Learned estimates of DFT results (not simulated directly).

ML-HSE06 with spin–orbit coupling run on Hg0.125Zn0.375Cd0.5S0.4375Se0.5625/GaSb0.5625P0.4375 heterostructure, (001) orientation, at the in-plane lattice constant of InP (remark: this method failed a lab check) finished: electron barrier from the first layer into the second = 0.7 eV
ML-r²SCAN run on CdGa2Se4 (103) (I-4, no. 82) finished: surface energy = 0.5 J/m²